Machine-learning estimates, not calculations

{"formula": "wurtzite BeO", "case": "La-Li pair (LaBe–LiBe)", "xc": "ML-HSE06", "binding energy E_b ((La_Be–Li_Be)′′ from La_Be′ + Li_Be′, isolated defects minus complex) [eV]": -0.02}
{"formula": "tetragonal SrTiO3", "sg": "I4/mcm", "case": "Fe on Ti's site next to Ga on Sr's site", "xc": "ML-predicted HSE06", "remark": "shallow levels aren't counted", "(-/3-) defect level below the bottom of the conduction band [eV]": 0.12}